# Surrogate-model predictions for materials that may not exist

We ran ML-r2SCAN+rVV10 with HSE06 band edges on monolayer phosphorene on Al(110) (remark: this method failed a lab check) and found that its φBn is 0.38 eV.
We ran ML-r2SCAN+rVV10 with HSE06 band edges on 1L-MoSSe (Se side down) contacted by Sb(0001) (remark: this method failed a lab check) and found that its φBn is 0.51 eV.
When monolayer Bi2Se3 on Al(110) is calculated with ML-r2SCAN+rVV10 with HSE06 band edges (remark: this method failed a lab check), the φBn is -0.85 eV.
When 1L-WSi2N4 contacted by TiN(100) is calculated with ML-r2SCAN+rVV10 with HSE06 band edges (remark: this method failed a lab check), the φBn is 0.08 eV.
We ran ML-r2SCAN+rVV10 with HSE06 band edges on monolayer SnS on Mo(111) (remark: this method failed a lab check) and found that its φBn is 0.75 eV.
When 1L-WS2 contacted by Ir(110) is calculated with ML-r2SCAN+rVV10 with HSE06 band edges (remark: this method failed a lab check), the φBn is 0.94 eV.
When 1L-Sb2Te3 contacted by WSi2(110) is calculated with ML-r2SCAN+rVV10 with HSE06 band edges (remark: this method failed a lab check), the φBn is -0.22 eV.
When 1L-SnO contacted by VN(100) is calculated with ML-r2SCAN+rVV10 with HSE06 band edges (remark: this method failed a lab check), the φBn is 1.45 eV.
When 1L-WSSe (Se side down) contacted by Mg(10-10) is calculated with ML-r2SCAN+rVV10 with HSE06 band edges (remark: this method failed a lab check), the φBn is 0.60 eV.
We ran ML-r2SCAN+rVV10 with HSE06 band edges on monolayer Bi2Te3 on RhTe2 (remark: this method failed a lab check) and found that its φBn is -0.23 eV.
When monolayer PtTe2 on Cd(10-10) is calculated with ML-r2SCAN+rVV10 with HSE06 band edges (remark: this method failed a lab check), the φBn is 0.66 eV.
We ran ML-r2SCAN+rVV10 with HSE06 band edges on 1L-WSSe (Se side down) contacted by V(100) (remark: this method failed a lab check) and found that its φBn is 0.85 eV.
We ran ML-r2SCAN+rVV10 with HSE06 band edges on 1L-WS2 contacted by Bi(01-12) (remark: this method failed a lab check) and found that its φBn is 0.52 eV.
We ran ML-r2SCAN+rVV10 with HSE06 band edges on monolayer PtS2 on VTe2 (remark: this method failed a lab check) and found that its φBn is 0.74 eV.
When 1L-Bi2Te3 contacted by Sn(101) is calculated with ML-r2SCAN+rVV10 with HSE06 band edges (remark: this method failed a lab check), the φBn is -0.65 eV.
When 1L-SnO contacted by Ti(0001) is calculated with ML-r2SCAN+rVV10 with HSE06 band edges (remark: this method failed a lab check), the φBn is 1.63 eV.
When monolayer PtS2 on Re(0001) is calculated with ML-r2SCAN+rVV10 with HSE06 band edges (remark: this method failed a lab check), the φBn is 1.20 eV.
When 1L-MoSSe (S side down) contacted by NbSe2 is calculated with ML-r2SCAN+rVV10 with HSE06 band edges (remark: this method failed a lab check), the φBn is 1.18 eV.
We ran ML-r2SCAN+rVV10 with HSE06 band edges on monolayer antimonene on Au(100) (remark: this method failed a lab check) and found that its φBn is 0.79 eV.
We ran ML-r2SCAN+rVV10 with HSE06 band edges on monolayer SnS2 on ZrN(100) (remark: this method failed a lab check) and found that its φBn is 0.18 eV.
When 1L-SnSe contacted by Pd(111) is calculated with ML-r2SCAN+rVV10 with HSE06 band edges (remark: this method failed a lab check), the φBn is 0.71 eV.
We ran ML-r2SCAN+rVV10 with HSE06 band edges on 1L-MoSe2 contacted by PdTe2 (remark: this method failed a lab check) and found that its φBn is 0.92 eV.
When monolayer InSe on Ni(100) is calculated with ML-r2SCAN+rVV10 with HSE06 band edges (remark: this method failed a lab check), the φBn is 0.58 eV.
We ran ML-r2SCAN+rVV10 with HSE06 band edges on monolayer PdS2 on NiAl(110) (remark: this method failed a lab check) and found that its φBn is 0.77 eV.